ML-r2SCAN meta-GGA gives W3SnGa6Zr5 (Pmm2, No. 25) a bulk modulus of 154 GPa.
ML-r2SCAN meta-GGA gives TaZn2BiBa2O8 (C2/c, No. 15) a bulk modulus of 103 GPa.
ML-r2SCAN meta-GGA predicts that Co3Re (P63/mmc, No. 194) has a bulk modulus of 250 GPa.
ML-DFT (PBEsol) gives Mo3W4V2 (P-3m1, No. 164) a bulk modulus of 282 GPa.
ML-r2SCAN meta-GGA gives WOI3 (P42/mnm, No. 136) a bulk modulus of 23 GPa.
ML-r2SCAN+U gives Ni37MnO38 (R-3) a bulk modulus of 215 GPa.
ML-r2SCAN meta-GGA predicts that ZnZr12Ga3 (P4/mmm, No. 123) has a bulk modulus of 102 GPa.
ML-r2SCAN+rVV10 predicts that InBi4Y5 (Immm, No. 71) has a bulk modulus of 60 GPa.
ML-r2SCAN+rVV10 predicts that LaSbS3 (Pnma, No. 62) has a bulk modulus of 55 GPa.
ML-r2SCAN meta-GGA gives GaNi2La2 (C2/c, No. 15) a bulk modulus of 73 GPa.
ML-r2SCAN meta-GGA gives Ti2Si2AsSe (Pnma) a bulk modulus of 121 GPa.
ML-r2SCAN meta-GGA predicts that Au2MnF8 (P21/c, No. 14) has a bulk modulus of 25 GPa.
ML-r2SCAN meta-GGA predicts that V12Rh2GaSi (Fm-3) has a bulk modulus of 213 GPa.
ML-r2SCAN meta-GGA gives PaBa2P3 (C2/m, No. 12) a bulk modulus of 59 GPa.
ML-r2SCAN meta-GGA gives Pt13InZnHf (P4/nmm, No. 129) a bulk modulus of 243 GPa.
ML-r2SCAN+rVV10 gives C22H18CoHf2O10 (P-1) a bulk modulus of 20 GPa.